Estimates, from a fitted model

Columns: ML-estimated formation enthalpy per atom [eV atom⁻¹]; ML-estimated thermal conductivity κ [W/(m K)]; ML-estimated shear modulus [GPa]; ML-estimated bulk modulus [GPa]; ML-estimated Youngs modulus [GPa]
Mn3Sb2 is -0.16 2.77 25 43 64
Ce2Fe2O7Rb2 (P321) is -2.63 2.78 34 76 90
SeF6 is -1.62 1.47 4.3 6.9 10.6
NbP0.85As0.15 is -1.00 13.8 110 200 282
Tl8SnSe6 is -0.39 0.318 11 22 27.5
I6Rb2Re is -0.83 0.59 6.1 13 15.8
Cu3O15PbTi3V2 is -2.25 1.64 45 90 117
InSi6N9 is -1.09 16.0 110 200 279
AgPtO2 is -0.50 12.0 34 160 92
Ga6SmZn6 is -0.24 25.9 45 79 119
Ni3O is -0.45 24.2 65 180 173
Ti2Zr is -0.04 16.3 36 100 95
CdCeF7K2 is -3.40 1.17 20 49 55
LaScTe3 is -1.59 0.99 26 50 64
O3RhY (Pnma) is -2.50 5.1 80 190 211
Al2O5Se is -2.49 4.34 61 90 152
F6Na3Tl is -2.57 2.08 19 41 48.2
sulfur dibromide is -0.16 1.50 5.6 9 14.5
Ca3CuK2Mn2O9 is -2.31 2.08 48 90 122
Y0.3Zr0.7O1.91 is -3.84 2.99 90 160 221
In2Ru is -0.15 4.33 64 130 160
Er2Mn6O15Ru2 is -2.23 2.86 69 170 178
CaPt3 is -0.68 34.4 71 170 184
Hf0.92C0.08Br3.1 is -1.58 0.87 7.7 13 20.0
Zr3.1Si0.9 is -0.61 7.4 64 110 168
cesium selenide is -1.32 0.78 5.8 14 15.3
FePr is 0.01 6.0 19 53 51
Cs2.88Rb0.12Sb is -0.54 0.404 5.6 13 14.4
NNa3O3Te is -1.27 1.51 19 36 47.0
Sb3S5 is -0.28 1.33 16 27 38.5
F3MoN is -1.90 1.91 11 16 26.0
Bi4O11P2 is -1.87 1.69 40 78 98